compound & symmetry & system & theory & remark & result \\
\hline
Li2Mg2(WO4)3 & Pbcn & lithium vacancy defect (VLi) & ML-r2SCAN with HSE06 band edges & further charges may be stable & acceptor ionization energy (−/0) 1.52 eV \\
TiTe2/1L-MoSe2 junction & - & - & ML-r2SCAN+rVV10 & - & unrelaxed separation energy per unit area 0.28 J m⁻² \\